Estimates, from a fitted model

For each compound: ML-estimated polycrystalline bulk modulus [GPa]; ML-estimated T_m [K]
MnCrFeC = 210 1613
TiZrMgC = 100 1810
ZrSrF6 = 41 1144
CsYFe4P4 = 71 1648
TePt2 [C2/m] = 120 1467
Ti2BN = 240 2758
Ni6Ge2.75P0.25 = 170 1310
Cu3Mo3N [Fd-3m, #227] = 250 1527